At the ML-r2SCAN+rVV10 level, cubic PtSn2(111) on a cubic vanadium(100) substrate (remark: this method failed a lab check) shows a work of separation per unit area of 2.76 J/m2.
According to ML-DFT (r2SCAN), PbCu3O4 (space group Pm-3n) has a conduction-band effective mass of 2.25 m_0.
At the ML-r2SCAN+U, with HSE06's ε∞ level, Lu2NiO4 (space group Cccm) shows a static dielectric constant κ of 14.5.
At the ML-DFT (r2SCAN) level, DyVS4 (space group I4_1/amd) (at 300 K) shows an isotope-pure lattice thermal conductivity (LTC) of 3.4 W m⁻¹ K⁻¹.
At the ML-hybrid DFT (HSE06) level, melt-quenched amorphous Si0.77Ti0.23O2 (remark: a learned potential made the glass) shows an estimated bandgap energy with band tails included of 5.03 eV.
At the ML-DFT (r2SCAN) level, the (01-12) surface of V8In4Ru3N9 (space group R32) shows an E_surf of 1.45 J/m2.
According to ML-r2SCAN+rVV10, Ba2Sr2CaSi2S9 (space group I4mm) (at 300 K) has an isotope-pure lattice thermal conductivity (LTC) of 0.79 W m⁻¹ K⁻¹.
At the ML model of a dielectric-dependent hybrid + SOC level, the Ca0.5Sr0.5HfO3–Ba0.5Pb0.5Sn0.5Ti0.5O3 heterointerface (substrate: LaSc0.5In0.5O3(001)) (remark: this method failed a lab check) shows a conduction band discontinuity ΔEc (positive if higher in Ba0.5Pb0.5Sn0.5Ti0.5O3) of -1.69 eV.